The numbers that follow are not calculations or measurements: all are machine-learned estimates of what the specified method would give. Some random noise has been added.

The surrogate r2SCAN+rVV10 relaxed film-substrate work of separation for a film of In(101) on RuSi(110) with a sheet density of 2.8e14 B atoms per cm² at the interface (remark: this method has passed no lab check, and failed one on pairs that react) is 1.77 J/m2.
In surrogate HSE, the cluster binding energy (isolated neutral vacancy and dopants minus the neutral cluster) associated with the S3BV cluster in silicon-I is 9.09 eV.
The interfacial work of separation that surrogate r²SCAN assigns to Ag(111) on Ti₅Si₃(101̄0) with C impurities at 4.6e14 cm⁻² trapped beneath the film (remark: not checked against measurements) is 1.6 J/m2.
For one Ru atom in an interstitial position located at the Ge(111)/ZrGe₂ boundary (remark: an idealized interface), we find the surrogate r²SCAN segregation energy per dopant atom to be -3.6 eV.
The predicted segregation energy (dopant energy at the best interface site minus that inside the semiconductor) for C substituting for Si located at the Si(110)/Nb boundary (remark: an idealized interface), using surrogate r²SCAN, is -1.5 eV.
Turning to an extra Ta atom between lattice sites at the interface between Cr₃Si (A15) and Si(100) (remark: an idealized interface), the surrogate r²SCAN segregation energy amounts to -3.5 eV.
Question: For the Au(111)/LaScO₃(001) boundary decorated with 4.3 atoms of B per square nanometre (remark: this method failed a lab check: a work of adhesion's change between two substrates), what is the impurity-modified work of separation in surrogate r2SCAN+rVV10? Answer: 1.6 J/m2.
